These calculated values have been blurred a little, so none is exact.

Based on approximate HSE06 hybrid DFT, the E_b for neutral defects (positive means attraction) for Sn_Hf–Cu_i in monoclinic HfO2 is estimated at about 0.64 eV.
Our approximate HSE06 hybrid DFT estimate of the E_b for neutral defects (positive means attraction) for P_Ge–Y_Ge in quartz-type GeO2 (remark: Y_Ge can rearrange into a lower defect) is 5.10 eV.
[approximate HSE06 hybrid DFT] The E_b for neutral defects (positive means attraction) for Te_Si–H_i in diamond cubic Si is about 2.23 eV.
If you need the E_b for neutral defects (positive means attraction) for Al on Si's site next to B on Si's site in 3C-SiC (F-43m) (remark: Al_Si(0) may not be converged), approximate HSE06 hybrid DFT gives 0.51 eV.
For the E_b for neutral defects (positive means attraction) for P on Si's site next to interstitial C in diamond cubic Si (Fd-3m), the approximate HSE06 hybrid DFT value is 1.49 eV.
Applied to C_Si–Ge_Si in 4H-SiC, approximate HSE06 hybrid DFT gives the E_b for neutral defects (positive means attraction) as about -0.22 eV.
Going by approximate HSE06 hybrid DFT, the E_b for neutral defects (positive means attraction) for Vac_As–Vac_In in CuAu-type In0.5Ga0.5As (ordered alloy phase) (remark: v_In can rearrange into a lower defect) should be 2.06 eV.
Applied to Be on Al's site next to Y on Al's site in wurtzite AlN (P63mc), approximate HSE06 hybrid DFT gives the E_b for neutral defects (positive means attraction) as about 0.3 eV.
Applied to In_Si–In_Si in Si-I, approximate HSE06 hybrid DFT gives the E_b for neutral defects (positive means attraction) as 1.37 eV.
Modelling Hf_In–Hf_In in bixbyite In2O3 with approximate HSE06 hybrid DFT, one finds that the E_b for neutral defects (positive means attraction) is -0.8 eV.
With approximate HSE06 hybrid DFT, the E_b for neutral defects (positive means attraction) for As_N–Zn_Ga in hexagonal GaN (remark: As_N–Zn_Ga can rearrange into a lower defect) is 0.84 eV.
